Calculated results with some random noise added

monoclinic HfO2, La atom occupying a Hf site next to W in place of one Hf atom by approximate HSE06 → binding energy (positive if they attract) (Fermi level at mid-gap) 0.52 eV